Machine-learning estimates for materials that may not exist (not simulated directly):

tetragonal Pd2AgNi2MgNd2 in #123
functional: ML-r2SCAN meta-GGA
imaginary part of the interband dielectric function at 3 eV: 10.8